Read every value below as a machine-learned estimate of what the stated method would give, not as a calculation or measurement. Some random noise has been added.

When a boron substitutional on zinc paired with a nitrogen substitutional on sulfur in cubic zinc monosulfide is treated with ML-predicted HSE, the E_b (isolated defects minus complex) for neutral defects is about 3.47 eV.
Using ML-predicted r²SCAN, we find that the interface segregation energy for an extra B atom between lattice sites at an interface site in the TaGe2 (CrSi2 type)/Si(110) stack (remark: an idealized interface) is -4.2 eV.
Next is Rh(111) on YF3(010) (β-YF3 structure) with C at 0.60 monolayer coverage trapped beneath the film (remark: this method failed a lab check: a work of adhesion's change between two substrates), where ML-predicted r2SCAN+rVV10 puts the relaxed work of adhesion at 0.5 J/m^2.
When the Cu interstitial paired with vanadium at the Zn position in wurtzite OZn (P6<sub>3</sub>mc) is treated with ML-predicted HSE, the E<sub>b</sub> (energy cost of separating the pair) for neutral defects is 0.30 eV.
Using ML-predicted r²SCAN, we find that the relaxed separation work (lower of the values for leaving the impurity on the film or on the substrate) for the Ti(0001)/Bi2O3(-101) (bismite structure) junction incorporating B at 13.2 atoms per nm² (remark: not checked against measurements) is 2.4 J/m^2.
Estimated film-substrate work of separation (including relaxation, with the impurity remaining on the surface where it is more stable) for the Cr(110)/PbWO4(101) (scheelite structure) interface with 1.0e15 atoms/cm² of O (remark: not checked against measurements) (ML-predicted r²SCAN): 0.1 J/m^2.
Q: What is the ML-predicted HSE binding energy for neutral pair from neutral constituents (> 0 is attractive) for a vacancy of Si next to Co on Si's site in zinc-blende SiGe (F-43m, an ordered alloy)? A: 0.5 eV.
The ML-predicted r²SCAN functional places the relaxed separation work for NiAl(110) on VSi2(11-21) (C40 structure) with Cl at 10.5 atoms per nm² between them (remark: not checked against measurements) at 0.6 J/m^2.
Checked the ML-predicted r²SCAN bulk-to-interface transfer energy (dopant energy at the best interface site minus that in the semiconductor) for the ScSi/SiGe(110) heterointerface hosting Cr at an interstitial site (remark: an idealized interface) and got -1.8 eV.
In ML-predicted HSE, the total binding energy (energy released on assembling the neutral cluster from isolated neutral defects) associated with a cluster of one C and two Se substituted next to a vacancy in α-germanium is 4.9 eV.
For reference, the ML-predicted HSE total association energy (energy released when the vacancy and all dopants come together, all species neutral) for a single SSb2V defect in diamond cubic silicon (Fd3̄m, no. 227) is 6.01 eV.
For the impurity-modified work of separation of Al2SiO5(001) (andalusite structure) covered first with O at a coverage of 0.33 ML and then with W(110) (remark: this method failed a lab check: a work of adhesion's change between two substrates), ML-predicted r2SCAN+rVV10 yields 1.72 J/m^2.
